These calculated values have been blurred a little, so none is exact

Q: What does approximate HSE06 give for Li on Ga's site next to interstitial Li in β-Ga2O3 [C2/m]?
A: The fixed-charge binding energy (q = -1) is 1.69 eV.

Q: What does approximate HSE06 give for one Sc atom in place of a host Hf atom immediately neighbouring Sc at a site normally held by Hf in HfZrO4 [Pc] (an ordered alloy)?
A: The reaction energy gain for Sc_Hf(0) + Sc_Hf(0) → Sc_Hf–Sc_Hf(0) is 1.35 eV.

Task: estimate the approximate HSE06 result for a nearest-neighbor pair of a gold atom occupying a silicon site and aluminum replacing a silicon atom in diamond cubic Si.
Answer: complex binding energy for total charge -2 0.8 eV

Q: What does approximate HSE06 give for N on the O sublattice directly beside a single La atom replacing Zr in zircon (ZrSiO4)?
A: The binding energy (attraction positive) for La_Zr(-1) + N_O(0) → La_Zr–N_O(-1) is -0.44 eV.

Task: estimate the approximate HSE06 result for P on C's site next to S on C's site in 4H-SiC.
Answer: energy lowering upon pairing, P_C(+1) + S_C(+2) → P_C–S_C(+3) -1 eV

Q: What does approximate HSE06 give for Y on Hf's site next to Y on Hf's site in HfO2 [Pca21]?
A: The fixed-charge binding energy (q = -2) is 0.02 eV.

Task: estimate the approximate HSE06 result for the -1 state of the Cl interstitial in ZrO2 (monoclinic) (remark: The r2SCAN search in 240 sites also met a path whose top is at only about 1.1 eV).
Answer: rate-limiting migration barrier (within the (1 0 0) plane) 1.87 eV

Q: What does approximate HSE06 give for a nearest-neighbor pair of a missing cadmium atom and a Ga_Cd substitution in zinc-blende CdTe?
A: The binding energy at E_F = mid-gap is 1 eV.

Q: What does approximate HSE06 give for the O_N-O_i pair in β-Si3N4?
A: The location of ε(0/-1) above the valence band edge is 1.03 eV.

Task: estimate the approximate HSE06 result for a missing S atom in zinc-blende ZnS [F-43m].
Answer: transition level above valence band (0/-1) 2.64 eV

Task: estimate the approximate HSE06 result for P on N's site next to interstitial N in wurtzite GaN [P63mc] (remark: P_N–N_i(+5) has rearranged away from the named sites; P_N–N_i(+5) may not be converged; P_N–N_i(+3) has rearranged away from the named sites; the host may rearrange around P_N–N_i(+5)).
Answer: transition level below conduction band (+5/+3) 3.22 eV

Task: estimate the approximate HSE06 result for B substituting for C directly beside the C_i defect in C [Fd-3m].
Answer: association energy for B_C(-1) + C_i(+1) → B_C–C_i(0) 1.86 eV